Estimates for ideal, clean interfaces

ZrSi<sub>2</sub>(010)/LuS(100) stack
functional: estimated r2SCAN+rVV10
W<sub>sep</sub>: 3.3 J m-2

As(0001)/TaB(010) stack
functional: estimated r2SCAN+rVV10
W<sub>sep</sub>: 2.9 J m-2

AlGaN<sub>2</sub>(100) [wurtzite (11-20)]/Rb<sub>2</sub>Se(111) stack
functional: estimated r2SCAN+rVV10
W<sub>sep</sub>: 0.3 J m-2

Pd<sub>4</sub>Se(110)/β-Co(100) stack
functional: estimated r2SCAN+rVV10
W<sub>sep</sub>: 3.5 J m-2

PtSe<sub>2</sub>(0001)/Ga(001) stack
functional: estimated r2SCAN+rVV10
W<sub>sep</sub>: 0.6 J m-2

LaH<sub>2</sub>(111)/TiO<sub>2</sub>(101) (I4<sub>1</sub>/amd) stack
functional: estimated r2SCAN+rVV10
remark: this method failed a lab check: work of separation
W<sub>sep</sub>: 2.1 J m-2

K(110)/IrO<sub>2</sub>(110) stack
functional: estimated r2SCAN+rVV10
W<sub>sep</sub>: 1.8 J m-2

I4/mcm W5Si3(100) on I4/mmm TaNi2(001)
functional: estimated r2SCAN+rVV10
W<sub>sep</sub>: 3.4 J m-2

Pm-3m LaCd(110) on Pm-3m CuAu3(110)
functional: estimated r2SCAN+rVV10
W<sub>sep</sub>: 3.3 J m-2

CaZrO<sub>3</sub>(010)/Mg<sub>2</sub>GeO<sub>4</sub>(110) stack
functional: estimated r2SCAN+rVV10
W<sub>sep</sub>: 1.4 J m-2

Cmcm Pd3S(001) on C2/m HgCdO2(11-1)
functional: estimated r2SCAN+rVV10
remark: this method failed a lab check: work of separation
W<sub>sep</sub>: 1.4 J m-2

TbMg(110)/PbS(100) stack
functional: estimated r2SCAN+rVV10
remark: this method failed a lab check: work of separation
W<sub>sep</sub>: 2 J m-2